# Machine-learning estimates for real and hypothetical materials (not first-principles results)

Formula  Functional  Remark  Electron barrier from the first layer into the second layer [eV]
In0.625Ga0.375As0.5625P0.4375/GaAs0.1875Sb0.8125 heterojunction, pseudomorphic on InAs0.625P0.375(110)  ML-HSE06 + spin-orbit coupling  this method failed a lab check  0.65